Within ML-r²SCAN, orthorhombic Cu₄HfPt₃ (Immm, No. 71) is found to have a μ_0M_s of 0.02 T.
V3O4 (C2/c) was studied in ML-r2SCAN+U, where its μ_0M_s equals 0.00 T.